formula & space group & theory & refractive index n (λ = 589 nm) \\
\hline
Sr2CuI6 & P21/c & ML-r2SCAN+rVV10 shifted to the HSE06 gap & 2.12 \\
K$_{3}$ScCl$_{6}$ & P2$_{1}$/c & ML-r2SCAN+rVV10 shifted to the HSE06 gap & 1.67 \\
K$_{4}$Hf$_{2}$Tl$_{4}$MoO$_{11}$ & C2 & ML-r2SCAN+rVV10 shifted to the HSE06 gap & 2.21 \\
Na$_{2}$CuF$_{6}$ & P2$_{1}$/c & ML-r2SCAN shifted to the HSE06 gap & 1.85 \\